Machine-learning estimates, not calculations

h-BN (space group P63/mmc), Mg_B-V_N pair by surrogate HSE06 => energy gain upon Mg_B(-1) + v_N(+1) → Mg_B–v_N(0) 4.5 eV
β-Si3N4, Zn on Si's site next to a vacancy of Si by ML-estimated HSE06 => binding energy (positive if they attract) (Zn_Si(0) + v_Si(0) + h⁺ → Zn_Si–v_Si(+1)) 2.02 eV
HfO2 (space group Pca21), single La atom replacing Hf and an empty Hf lattice site on neighbouring sites by estimated HSE06 => binding energy (positive if they attract) (La_Hf(-1) + v_Hf(-2) → La_Hf–v_Hf(-3)) 0.44 eV
4H-SiC (space group P63mc), interstitial F next to interstitial K by surrogate HSE06 => energy released by the reaction F_i(-1) + K_i(+1) → F_i–K_i(0) 0.88 eV
α-Al2O3, Li on the Al site beside La on the Al site by ML-estimated HSE06 => stabilization energy of the pair in La_Al(0) + Li_Al(-2) → La_Al–Li_Al(-2) 0.29 eV
wurtzite gallium nitride, vanadium at an interstitial site adjacent to a vacant Ga site by ML-estimated HSE06 => binding energy (positive if they attract) (v_Ga(-2) + vanadium_i(+2) → v_Ga–vanadium_i(0)) 5.47 eV